Compound  Space group  Functional  Result
SrNi2Rh3  P6/mmm  ML-r²SCAN  lowest plasmon energy ħω_pl 8 eV
monoclinic Ba2In2ZrSe5  C2/m, #12  ML-r²SCAN+rVV10  B 37 GPa
monoclinic LiLaO2  P21/c, #14  ML-r²SCAN  highest lattice vibrational frequency 644 cm⁻¹
tetragonal Ba5Sn3  I4/mcm, #140  ML-r²SCAN  ρ × λ (worst axis) 375 ×10⁻¹⁶ Ω m²